Values estimated by a neural network (not simulated directly):

Crystal, Symmetry, Case, Theory, Remark, Result
orthorhombic Sr₂₉La₂O₃₂, "Cmmm, no. 65", (010) surface, ML-r²SCAN, -, surface energy 0.58 J/m2
orthorhombic Na₃PSe₄, "Pmn2₁, no. 31", I substitutional on Se, ML-HSE, further charges may be stable, transition level above valence band (+1/0) 1.26 eV
GaP(110)/KN₃(112) stack, -, -, ML-r2SCAN+rVV10, this method failed a lab check, work of separation 0.59 J/m²
InS(101) on top of hexagonal MoTe₂(0001), -, -, ML-r2SCAN+rVV10 with HSE06 band edges, -, valence offset (film less substrate) -0.25 eV